Surrogate-model predictions

{"formula": "film of TaN(101̄0) (P6̄2m) on NaMgF₃(001)", "xc": "ML-r²SCAN+rVV10", "remark": "this method failed a lab check: work of separation", "work per unit area to separate the interface into two free surfaces [J/m^2]": 1.47}
{"formula": "film of cubic CdSe(110) on hexagonal CuAlO₂(101̄0)", "xc": "ML-r²SCAN+rVV10", "work per unit area to separate the interface into two free surfaces [J/m^2]": 0.32}
{"formula": "film of TiH₂(101) on BeO(0001)B", "xc": "ML-r²SCAN+rVV10", "remark": "this method failed a lab check: work of separation", "work per unit area to separate the interface into two free surfaces [J/m^2]": 0.85}
{"formula": "film of LiPd(101̄0) on AlSb(100)", "xc": "ML-r²SCAN+rVV10", "remark": "this method failed a lab check: work of separation", "work per unit area to separate the interface into two free surfaces [J/m^2]": 2.14}
{"formula": "film of KBr(110) on RbLaO₂(101̄4)", "xc": "ML-r²SCAN+rVV10", "work per unit area to separate the interface into two free surfaces [J/m^2]": 0.35}
{"formula": "Amm2 KNbO3(100) on F-43m AlP(100)", "xc": "ML-r²SCAN+rVV10", "work per unit area to separate the interface into two free surfaces [J/m^2]": 1.13}
{"formula": "film of Gd₂Ti₂O₇(100) on Sr₃SiO(010)", "xc": "ML-r²SCAN+rVV10", "work per unit area to separate the interface into two free surfaces [J/m^2]": 2.17}
{"formula": "P63/mmc NbSe2(0001) on Fd-3m TiW(110) [bcc (110)]", "xc": "ML-r²SCAN+rVV10", "work per unit area to separate the interface into two free surfaces [J/m^2]": 2.51}
{"formula": "film of Ba₂BiSbO₆(101̄4) on ZnTe(110)", "xc": "ML-r²SCAN+rVV10", "work per unit area to separate the interface into two free surfaces [J/m^2]": 0.61}
{"formula": "film of YIr₂(110) on Gd₃GaO₆(110)", "xc": "ML-r²SCAN+rVV10", "remark": "this method failed a lab check: work of separation", "work per unit area to separate the interface into two free surfaces [J/m^2]": 2.05}
{"formula": "Ca(001) on B2O3(01−11) (trigonal boria structure)", "xc": "ML-r²SCAN+rVV10", "remark": "this method failed a lab check: a work of adhesion's change between two substrates", "reversible work per unit area to separate the interface into two free surfaces [J/m^2]": 0.79}
{"formula": "Im-3m Mo(110) on Immm Na2PtO2(001)", "xc": "ML-r²SCAN+rVV10", "remark": "this method failed a lab check: work of separation", "work per unit area to separate the interface into two free surfaces [J/m^2]": 1.43}
{"formula": "film of RbLuSe₂(101̄4) on Na₂PtO₂(001)", "xc": "ML-r²SCAN+rVV10", "work per unit area to separate the interface into two free surfaces [J/m^2]": 0.87}
{"formula": "Pt(111) on WB(110) (α-MoB type)", "xc": "ML-r²SCAN+rVV10", "remark": "this method has passed no lab check, and failed one on pairs that react", "reversible work per unit area to separate the interface into two free surfaces [J/m^2]": 4.26}
{"formula": "film of rhombohedral Al₂O₃(011̄2) on BeF₂(101̄0)", "xc": "ML-r²SCAN+rVV10", "work per unit area to separate the interface into two free surfaces [J/m^2]": 2.43}
{"formula": "Im-3m W(110) on P-3m1 PdTe2(0001)", "xc": "ML-r²SCAN+rVV10", "work per unit area to separate the interface into two free surfaces [J/m^2]": 2.43}